Estimated by a model fitted to DFT

TaSi2(10−11) with a La(111) overlayer was studied in estimated r2SCAN+rVV10 (remark: this method has passed no lab check, and failed one on pairs that react), where its interface separation energy equals 2.8 J/m^2.
tetragonal YSi2(001) on an orthorhombic SrCaGe(001) substrate was studied in estimated r2SCAN+rVV10 (remark: this method failed a lab check: work of separation), where its work of separation per unit area equals 1.3 J/m^2.